Task: estimate the ML-r²SCAN result for Na3Li3Sb2Te4S4 in P2/c.
Answer: κL (avg., isotopically pure, 300 K, r2SCAN-BTE) 0.59 W/mK

Task: estimate the ML-r²SCAN result for NaCs2Ge3As in P2_13, No. 198 (at a temperature of 300 K).
Answer: lattice thermal conductivity without isotope scattering 0.34 W/mK